Throughout this document, values are a machine-learned model's estimates of what the named functional would produce, not calculations or measurements. Some random noise has been added.

For a system consisting of W(110) on NbB(010) (CrB type) with boron at an areal density of 10.8 nm^-2 trapped beneath the film (remark: not checked against measurements), the ML-predicted r2SCAN meta-GGA relaxed work of adhesion is about 5.5 J/m².
[ML-predicted HSE06 hybrid DFT] The binding energy Eb for neutral pair from neutral constituents (isolated defects minus complex) for a complex of Zn substituting for Ge and Cu substituting for Ge in zincblende Si0.5Ge0.5 (No. 216, an ordered alloy) is 0.7 eV.
Density functional theory with ML-predicted r2SCAN meta-GGA puts the separation energy per unit area (after relaxation, impurity kept on the side that minimizes the energy) for Pt(111) on O-terminated PtCoO2(0001) (delafossite type) with 4.2 atoms/nm² of aluminum where the two meet (remark: not checked against measurements) at 1.78 J/m².
If you need the E$_{bind}$ for neutral pair from neutral constituents (isolated defects minus complex) for the In$_{N}$–Nb$_{N}$ center in sinoite (Si$_2$N$_2$O), ML-predicted HSE06 hybrid DFT gives 0.64 eV.
The binding energy (positive if they attract) (between neutral defects) for the vacancy–arsenic complex (V_N–As_O) in sinoite (disilicon dinitride oxide), according to ML-predicted HSE06 hybrid DFT, is about 2.0 eV.
We report the ML-predicted r2SCAN meta-GGA work of separation (relaxed separated slabs minus the joined interface, per unit area, with the impurity on its preferred side) for a layer of Os(0001) on a substrate of TiO2(100) (rutile structure) with 5.9 atoms/nm² of fluorine sandwiched between them (remark: not checked against measurements) as 1.37 J/m².
For a system consisting of the defect in diamond-cubic Ge (No. 227) made by adding an extra tantalum atom between lattice sites to the As4V cluster (remark: all defects neutral), the ML-predicted HSE06 hybrid DFT stepwise interstitial binding energy is 1.8 eV.
Based on ML-predicted r2SCAN meta-GGA, the interfacial segregation energy for a single aluminum interstitial at the interface that Si(111) forms with NbGe2 (remark: an idealized interface) is estimated at -2.8 eV.
The ML-predicted HSE06 hybrid DFT result for the E$_{b}$ for neutral defects (> 0 is attractive) of a tellurium atom occupying an oxygen lattice site neighboring interstitial hafnium (Te$_{O}$–Hf$_{i}$) in o-hafnium(IV) oxide (Pca2$_{1}$, No. 29) is about 1.1 eV.
Q: What is the ML-predicted r2SCAN+rVV10 work of separation for a layer of Hf(0001) on a substrate of HfO2(111) (baddeleyite structure) with oxygen at a coverage of 0.56 ML sandwiched between them (remark: this method failed a lab check: a work of adhesion's change between two substrates)? A: 1.6 J/m².
[ML-predicted r2SCAN meta-GGA] The minimum segregation energy (interface minus semiconductor interior, at the most favourable site) for substitutional phosphorus at the interface that SiGe(110) forms with WSi2 (remark: an idealized interface) is -0.7 eV.
With exchange and correlation described by ML-predicted HSE06 hybrid DFT, the binding energy (positive if they attract) (between neutral defects) for S on N's site next to interstitial N in wurtzite AlN (P63mc) is 2.9 eV.
ML-predicted r2SCAN meta-GGA | interstitial fluorine located at the Si(111)/Ta3Sn (relaxed from COD 4123983) boundary (remark: an idealized interface) | dopant segregation energy (best interface site relative to the semiconductor interior, negative if the interface is preferred) | about -0.9 eV
The ML-predicted HSE06 hybrid DFT value of the interstitial detachment energy (cost of moving the added interstitial far from the cluster, all species neutral) for the Ta_i defect held at the vacancy-centred Te3V cluster in elemental silicon is 1.4 eV.
What does ML-predicted r2SCAN meta-GGA give for the relaxed separation work (lower of the values for leaving the impurity on the film or on the substrate) of the Tl(0001)-on-PtSi(011) (MnP type) interface carrying 5.1 atoms of boron per square nanometre (remark: not checked against measurements)? 0.92 J/m².
For one zinc atom in an interstitial position at the Si(001) face beneath a layer of Yb (fcc) (remark: an idealized interface), the ML-predicted r2SCAN meta-GGA segregation energy (best interface site versus semiconductor bulk, negative values favour pile-up) is about -3.10 eV.
The ML-predicted r2SCAN meta-GGA data give the interface segregation energy (lowest-energy interface site minus semiconductor bulk site) for an interface between Pt2Si (ThH2 type) and Si(111) containing the zinc interstitial (remark: an idealized interface) as -2.26 eV.
The predicted best-site segregation energy for the carbon-on-Ge substitution located at the Ge(111)/Lu3Si5 boundary (remark: an idealized interface), using ML-predicted r2SCAN meta-GGA, is -2.4 eV.
